Estimated by a model fitted to DFT

1. Cmcm Pd3Te2(110) on P-3m1 NiTe2(0001): estimated r²SCAN+rVV10 work of separation 1.03 J m-2
2. Pm-3n Nb3Ge(110) on I-42d CuBS2(101): estimated r²SCAN+rVV10 (remark: this method failed a lab check: work of separation) work of separation 3.22 J m-2
3. Ba₃V₂O₈(0001) (R3̄m) with a TaN(101̄0) (P6̄2m) overlayer: estimated r²SCAN+rVV10 (remark: this method failed a lab check: work of separation) work of separation 2.33 J m-2
4. I41/a SrMoO4(001) on Aem2 Bi2TeO5(100): estimated r²SCAN+rVV10 work of separation 0.58 J m-2